Surrogate-model predictions

Calculations on a cubic ThN(100)/hexagonal AlN(11-20) junction with surrogate r²SCAN+rVV10 (remark: this method failed a lab check: work of separation) yield a work of separation of 3.06 J/m².

With surrogate r²SCAN+rVV10, we obtain for an orthorhombic AlGaN₂(010) [wurtzite (10-10)]/6H SiC(10-10) junction a work of separation of 4.54 J/m².

With surrogate r²SCAN+rVV10, we obtain for an InSe(0001) (P6₃/mmc)/hexagonal CdS(0001)A junction a work of separation of 0.27 J/m².

With surrogate r²SCAN+rVV10, we obtain for a tetragonal FePt(101)/cubic Laves phase HfMo₂(110) junction a work of separation of 4.08 J/m².

Calculations on an α-GaF₃(10-14)/cubic Li₂S(110) junction with surrogate r²SCAN+rVV10 yield a work of separation of 1.26 J/m².

With surrogate r²SCAN+rVV10, we obtain for a face-centered cubic Rh(100)/cubic TbNiSb(110) junction (remark: this method failed a lab check: work of separation) a work of separation of 3.63 J/m².

Calculations on a hexagonal TaS₂(0001)/cubic Pd₃Sn(100) junction with surrogate r²SCAN+rVV10 yield a work of separation of 1.89 J/m².

With surrogate r²SCAN+rVV10, we obtain for P-3m1 Zr5Te6(11-20) on P21/m HfS3(001) (remark: this method failed a lab check: work of separation) a work of separation of 1.13 J/m².

With surrogate r²SCAN+rVV10, we obtain for an orthorhombic Ir₂Si(010)/413 MAX phase AlTi₄N₃(0001) junction a work of separation of 5.96 J/m².

Calculations on Fm-3m ScSb(100) on Im-3m Nb(110) with surrogate r²SCAN+rVV10 yield a work of separation of 2.45 J/m².

Calculations on Pnma Pt2Ge3(100) on F-43m NbRuSb(110) with surrogate r²SCAN+rVV10 (remark: this method failed a lab check: work of separation) yield a work of separation of 2.9 J/m².

With surrogate r²SCAN+rVV10, we obtain for a hexagonal Dy(0001)/tetragonal LuVO₄(100) junction (remark: this method failed a lab check: work of separation) a work of separation of 2.35 J/m².